According to ML-r2SCAN with hybrid band edges, amorphous Ca2Ga2O5 on GaN (remark: a learned potential made the glass; this method failed a lab check) has an electron barrier of 0.88 eV.
According to ML-r2SCAN with hybrid band edges, an amorphous Sc0.7La0.3O1.5 gate dielectric on Si (remark: a learned potential made the glass; this method failed a lab check) has an electron barrier of 1.74 eV.